According to ML-r2SCAN+rVV10 with HSE06 band edges, cubic manganese selenide (100) on a cubic indium phosphide (111)A substrate, coincidence cell 4 has a valence offset (film less substrate) of 0.1 eV.
At the ML-r2SCAN+rVV10 with HSE06 band edges level, cubic carbon (100) on a rhombohedral alumina (01-12) substrate shows a valence offset (film less substrate) of 3.7 eV.